According to ML-r2SCAN, CaY2C [P63/mmc] has a minimum Drude plasma frequency over polarization directions of 1.34 eV.

At the ML-r2SCAN level, Sr3SO6 [P21/c] shows a vibrational free energy at 600 K of -56 meV per atom.

According to ML-r²SCAN+rVV10, SnO2 (100) (P42/mnm) on Cu2ZnSnS4 (001) (I-4), coincidence cell 2 has an interface dipole Δ of 0.98 eV.

At the ML-r²SCAN+rVV10 shifted to the HSE06 gap level, Ca2(CN2)Cl2 [C2/m] shows a RI at 589 nm of 1.83.